Crystal	Space group	System	Functional	Remark	Defect formation energy with E$_{F}$ halfway between the VBM and CBM [eV]
SnMoO5	I-4m2	Sn vacancy, in the growth that favours it most	ML-r2SCAN with HSE06 band edges	further charges may be stable	6.2